Estimates, from a fitted model

Columns: ML-estimated dielectric constant; ML-estimated mean atomic volume [Å³]
Ca4Nd0.9Gd0.1Al3O10 is 13.1 12.93
Sr1.25Ca0.75VO4 (strontium calcium vanadium oxide) is 36.6 12.86
Ba0.2Eu0.8O (barium europium oxide) is 27.4 17.73
Zn2Ta2O7 (zinc tantalum oxide) is 22.5 12.18
Sn2Cd3F10 (tin cadmium fluoride) is 17.0 14.96
Mg0.92Zn0.08As2O6 is 9.3 10.25
Cl2CsNa3O5 is 5.8 17.10
C1 La1 Na1 O4 is 13.3 13.11